ML estimates for materials that may not exist (not calculations):

formula	symmetry	case	functional	antisite pair formation energy (nearby sites) [eV]
LiFeO2	P41212	Fe and Li on each other's sites, charge: 0	ML-r2SCAN+U	1.3
Bi2CaMoO6	Fm-3m	Bi and Ca on each other's sites, charge: 0	ML-r²SCAN	0.1
SbSe2	#12	Sb_Se–Se_Sb double antisite, charge: 0	ML-r2SCAN+rVV10	1.7
Gd6BiRu6Pt12O8	#156	Bi_Gd–Gd_Bi double antisite, charge: 0	ML-r²SCAN	1.4
Dy4Mg3Co2	#10	Mg_Dy–Dy_Mg double antisite, charge: 0	ML-r²SCAN	0.8
Ba2CaB6O12	#167	Ba_Ca–Ca_Ba double antisite, charge: 0	ML-r²SCAN	1.7
Nb4CrSi3	#140	Si_Cr–Cr_Si double antisite, charge: 0	ML-r²SCAN	2.0
Na2HgS2	#61	Na_S–S_Na double antisite, charge: 0	ML-r2SCAN+rVV10	2.9
Ca3Si9B36C	R3m	B and Si on each other's sites, charge: 0	ML-r²SCAN	1.5
YPt	Cmcm	Pt and Y on each other's sites, charge: 0	ML-r²SCAN	5.3
Bi2SnO5	#36	Bi_Sn–Sn_Bi double antisite, charge: 0	ML-r²SCAN	1.3
Mn3Ir5	#65	Mn_Ir–Ir_Mn double antisite, charge: 0	ML-r²SCAN	0.3
HfAu2Zn	#225	Au_Zn–Zn_Au double antisite, charge: 0	ML-r²SCAN	0.4
CoCr2Te4	#12	Co_Cr–Cr_Co double antisite, charge: 0	ML-r²SCAN	0.7
NbMoC	#129	Mo_Nb–Nb_Mo double antisite, charge: 0	ML-r²SCAN	0.3
Nb4Pd3Ga	R-3m	Ga and Pd on each other's sites, charge: 0	ML-r²SCAN	0.1
HfCu2	Fd-3m	Cu and Hf on each other's sites, charge: 0	ML-r²SCAN	1.4
Sc7NbO8	#225	Nb_Sc–Sc_Nb double antisite, charge: 0	ML-r²SCAN	0.7
InAuN2	Pmc21	Au and In on each other's sites, charge: 0	ML-r²SCAN	2.6
L12 TiRh3	-	Ti_Rh–Rh_Ti double antisite, charge: 0	ML-r²SCAN	1.7
Ga6C3N2	#166	C_N–N_C double antisite, charge: 0	ML-r²SCAN	-0.6
V3Sn	#223	paired Sn-on-V and V-on-Sn antisites, charge: 0	ML-r²SCAN	1.7
Mn3Ni2RhAs3	#38	Ni_Mn–Mn_Ni double antisite, charge: 0	ML-r²SCAN	0.7
LaOCu2	#123	La_O–O_La double antisite, charge: 0	ML-r²SCAN	7.2